Wherever a method is named below, the value is a machine-learned estimate of what it would give, not a calculation or measurement. Some random noise has been added.

ML-estimated HSE06 predicts the neutral binding energy (referenced to the two isolated neutral defects, positive if pairing is favoured) for interstitial Fe and the S_i defect on neighbouring sites in Ga2O3 (C2/m) to be 2.9 eV.
For a vacancy on the O sublattice immediately neighbouring Li on the Ge sublattice in quartz-type GeO2, ML-estimated HSE06 gives the neutral-state binding energy as 5.3 eV.
The predicted neutral complex binding energy for an extra S atom between lattice sites paired with the P_O substitutional defect at nearest-neighbour distance in hexagonal La2O3, using ML-estimated HSE06, is 0.7 eV.
We report the ML-estimated HSE06 binding energy (energy released when two neutral defects form a neutral pair) for tetragonal SrTiO3 with Ta at an interstitial site sitting right next to Al substituting for Sr as 3.67 eV.
The short answer is that the ML-estimated HSE06 pair binding strength (energy by which the neutral pair lies below its separate neutral constituents) for a complex of the Li_Sn substitutional defect and W at an interstitial site at nearest-neighbour separation in litharge-type SnO is 0.8 eV.
For As occupying one W site immediately neighbouring an extra F atom on the monolayer in monolayer WSe2 (remark: all defects neutral), the binding energy at the ML-estimated HSE06 level of theory is 1.4 eV.
This section concerns a single Re atom replacing Te next to an added C atom on top of the layer in monolayer MoTe2, whose association energy (energy released on pairing, with all species neutral) in ML-estimated HSE06 is 1.8 eV.
The short answer is that the ML-estimated HSE06 neutral binding energy (referenced to the two isolated neutral defects, positive if pairing is favoured) for hafnon, HfSiO4 containing Au at an interstitial site and C substituting for O as nearest neighbours is 2.5 eV.
The ML-estimated HSE06 number for the complex binding energy (sum of the two neutral formation energies minus that of the neutral pair) of the 1NN complex of a single O interstitial with Si substituting for O in crystalline InGaZnO4, with Ga and Zn ordered in rows is 4.87 eV.
We consider the Zr_In substitutional defect paired with the N-on-P substitution at nearest-neighbour distance in zinc-blende InP, for which the ML-estimated HSE06 association energy (energy released on pairing, with all species neutral) is 1.4 eV.
